Estimates, from a fitted model

For each compound: ML-estimated fundamental gap [eV]; ML-estimated volume per atom [Å³]; ML-estimated formation enthalpy [eV per atom]
KTe$_{0.99}$I$_{0.01}$, 1.35 42.4 -0.98
Rb$_{2}$Hg$_{3}$I$_{8}$, 2.53 43.4 -0.74
Cu2Ag2Ge2PbS7, 1.63 21.1 -0.39
TlCeS$_{2}$, 1.89 27.8 -1.70
Tl$_{0.25}$Cs$_{0.75}$Te, 1.02 44.5 -0.88
KGaSn$_{2}$S$_{6}$, 2.65 25.6 -0.84
Rb$_{2}$CrAg$_{13}$Se$_{3}$S$_{6}$, 0.95 22.0 -0.38
tetragonal AlPdF$_{4}$ [P$\bar{4}$2c], 3.03 12.18 -2.83
Cd2P1.67Bi0.33Se5, 1.87 25.5 -0.37
Se$_{0.99}$Te$_{0.01}$, 1.86 27.5 0.03
LiBr$_{0.95}$I$_{0.05}$, 7.00 21.5 -1.79
Yb$_{0.02}$Bi$_{1.98}$Te$_{3}$, 0.19 33.8 -0.18
Rb$_{1.68}$ZnAg$_{0.32}$SnS$_{4}$, 2.58 27.2 -0.99
Ga$_{0.26}$In$_{0.74}$As$_{0.54}$Sb$_{0.46}$, 0.29 29.2 -0.22
Sn4Ir3Se8S2, 0.84 22.5 -0.46
AgGa$_{0.95}$Al$_{0.05}$SnS$_{4}$, 2.39 23.5 -0.61